According to ML-r2SCAN+U+rVV10, SrNiFe₅O₁₂ [P1] has a max. atomic-sphere spin moment ms of 3.71 μB.
According to ML-r2SCAN+U, RaCo2(AsO4)2 [P21/c] has a max. atomic-sphere spin moment ms of 2.59 μB.
According to ML-r²SCAN, Mg₁₀FeCu₇Ni₂Sn [Amm2] has a max. atomic-sphere spin moment ms of 2.74 μB.
At the ML-r²SCAN level, Sc₂IrRu [P4/mmm] shows a max. atomic-sphere spin moment ms of 0.34 μB.
According to ML-r²SCAN, Cr₁₂Ga₃Pt₆Au₂S₅ [P6̄m2] has a max. atomic-sphere spin moment ms of 3.05 μB.
According to ML-r²SCAN, CrPt₂GaC [P4/mmm] has a max. atomic-sphere spin moment ms of 2.32 μB.
According to ML-r²SCAN, Ni₃RhO₆ [R3] has a max. atomic-sphere spin moment ms of 1.49 μB.
According to ML-r2SCAN+U, MnMo₂RuO₈ [Cmmm] has a max. atomic-sphere spin moment ms of 3.70 μB.
At the ML-r²SCAN level, BeGd2O4 [Fd-3m] shows a max. atomic-sphere spin moment ms of 6.90 μB.
According to ML-r2SCAN+U, NiAlF₅ [Immm] has a max. atomic-sphere spin moment ms of 1.75 μB.
According to ML-r²SCAN, Zr4Ni2AsP [Pm] has a max. atomic-sphere spin moment ms of 0.21 μB.
At the ML-r²SCAN level, CsOs2O6 [P-1] shows a max. atomic-sphere spin moment ms of 0.49 μB.
At the ML-r²SCAN level, CeRhAu₂ [Cmcm] shows a max. atomic-sphere spin moment ms of 0.77 μB.
At the ML-r²SCAN level, MoPd₅S [P4/mmm] shows a max. atomic-sphere spin moment ms of 1.48 μB.
At the ML-r2SCAN+U+rVV10 level, VCuF₂ [P4/mmm] shows a max. atomic-sphere spin moment ms of 2.17 μB.
At the ML-r²SCAN level, Sr4Zn5Ni3Rh4 [Fmm2] shows a max. atomic-sphere spin moment ms of 0.48 μB.